# Properties predicted by machine learning for known or invented materials (not calculations)

When a-Co<sub>55</sub>Ta<sub>30</sub>Fe<sub>15</sub> is calculated with ML-DFT-r2SCAN (remark: a learned potential made the glass; the modulus is about 15% above a fully relaxed glass's), the E-modulus is 167 GPa.
We ran ML-r²SCAN+rVV10 on Ba<sub>2</sub>Hf<sub>4</sub>CoS<sub>11</sub> (space group P-31m, No. 162) and found that its effective mass (holes) is 2.28 m_e.
When melt-quenched amorphous Ge<sub>13</sub>Si<sub>18</sub>As<sub>28</sub>Se<sub>25</sub>S<sub>16</sub> is calculated with ML-r²SCAN+D3 (remark: a learned potential made the glass), the estimated band gap E<sub>g</sub> excluding band-tail states is 1.70 eV.
When Al on Zn's site in CdZn4Se4S (space group Imm2) is calculated with ML-r²SCAN with HSE06 band edges (remark: further charges may be stable), the (+1/0) donor level above the valence band is 2.26 eV.
When tetragonal TiAl<sub>3</sub>(112) on cubic CaTe(100) is calculated with ML-r²SCAN+rVV10 (remark: this method failed a lab check), the work of separation is 0.82 J/m².
When YIrNb<sub>2</sub>O<sub>6</sub> (space group C222<sub>1</sub>, No. 20) (temperature: 300) is calculated with ML-DFT-r2SCAN, the Tr(κ<sub>L</sub>)/3 of the isotopically pure material at 300 K (BTE, r2SCAN functional) is 9.5 W/m·K.
When TmNb<sub>2</sub>N<sub>4</sub> (space group Ibam, No. 72) is calculated with ML-DFT-r2SCAN, the formation energy per atom is -1.43 eV atom⁻¹.
When the TaNiRhCu(001) surface (space group I-4m2, No. 119) is calculated with ML-DFT-r2SCAN, the surface energy σ is 2.60 J/m².